Values estimated by a neural network for real and hypothetical materials.

Ag2Au4ZnPd (R-3m) was studied in ML-DFT (r2SCAN), where its solar-weighted absorptance of an optically thick sample equals 22.8 %.